Within ML-DFT (r2SCAN), monoclinic Ba₃Sr₆Ti₂Rh₆O₂₈ (C2, monoclinic) is found to have an estimated band-gap energy of 0.00 eV.

Within ML-DFT (r2SCAN), Fe8RhGa2 (C2/m) is found to have an estimated band-gap energy of 0.00 eV.